NaGeTe<sub>2</sub> (P-1), nitrogen at the tellurium position (NTe), at the defect's most favorable μ limit
functional: ML-r²SCAN+rVV10 with HSE06 band edges
remark: further charges may be stable
E<sub>form</sub> (E<sub>F</sub> at midgap): 2.9 eV

Y<sub>3</sub>CuGeSe<sub>7</sub> (P6<sub>3</sub>), antisite yttrium on the germanium sublattice (YGe), at the defect's most favorable μ limit
functional: ML-r²SCAN with HSE06 band edges
remark: further charges may be stable
E<sub>form</sub> (E<sub>F</sub> at midgap): 2.0 eV

C<sub>7</sub>H<sub>10</sub>N<sub>2</sub>O<sub>5</sub> (P2<sub>1</sub>/c), vacancy on the nitrogen sublattice (VN), at the defect's most favorable μ limit
functional: ML-r²SCAN with HSE06 band edges
remark: further charges may be stable
E<sub>form</sub> (E<sub>F</sub> at midgap): 2.0 eV

potassium beryllium phosphate (Pna2<sub>1</sub>), hafnium at the beryllium position (HfBe), at the defect's most favorable μ limit
functional: ML-r²SCAN with HSE06 band edges
remark: further charges may be stable
E<sub>form</sub> (E<sub>F</sub> at midgap): 2.1 eV

ordered Cd<sub>0.25</sub>Zn<sub>0.75</sub>S (P-43m), nitrogen at the sulfur position (NS), at the defect's most favorable μ limit
functional: ML-r²SCAN with HSE06 band edges
remark: further charges may be stable
E<sub>form</sub> (E<sub>F</sub> at midgap): 2.2 eV

AgCd<sub>2</sub>InS<sub>4</sub> (I-42m), aluminum at the sulfur position (AlS), at the defect's most favorable μ limit
functional: ML-r²SCAN+rVV10 with HSE06 band edges
remark: further charges may be stable
E<sub>form</sub> (E<sub>F</sub> at midgap): 4.5 eV

ZrCoSb (F-43m), Sb vacancy, in the growth that favours it most
functional: ML-r²SCAN with HSE06 band edges
remark: further charges may be stable
E<sub>form</sub> (E<sub>F</sub> at midgap): 4.3 eV

NaIn<sub>2</sub>Sb<sub>5</sub> (P4<sub>2</sub>/mnm), lithium interstitial defect (Li<sub>i</sub>)
functional: an ML model of the study of a defect (r²SCAN, against HSE06's band edges)
remark: further charges may be stable
defect formation energy at mid-gap under the most favorable growth conditions: 0.2 eV

Sc<sub>2</sub>GeSe<sub>4</sub> (Fd-3m), carbon at the selenium position (CSe), at the defect's most favorable μ limit
functional: ML-r²SCAN+rVV10 with HSE06 band edges
remark: further charges may be stable
E<sub>form</sub> (E<sub>F</sub> at midgap): 3.1 eV

ordered Ga<sub>0.25</sub>Al<sub>0.75</sub>N (Pm), silicon at the gallium position (SiGa), at the defect's most favorable μ limit
functional: ML-r²SCAN with HSE06 band edges
remark: further charges may be stable
E<sub>form</sub> (E<sub>F</sub> at midgap): -0.3 eV

ordered MgSnAs<sub>0.5</sub>P<sub>1.5</sub> (C2), nickel at the magnesium position (NiMg)
functional: an ML model of the study of a defect (r²SCAN+rVV10, against HSE06's band edges)
remark: further charges may be stable
defect formation energy at mid-gap under the most favorable growth conditions: 1.6 eV

AgCuHgGeS<sub>4</sub> (I-4), platinum at the copper position (PtCu)
functional: an ML model of the study of a defect (r²SCAN, against HSE06's band edges)
remark: further charges may be stable
defect formation energy at mid-gap under the most favorable growth conditions: 1.8 eV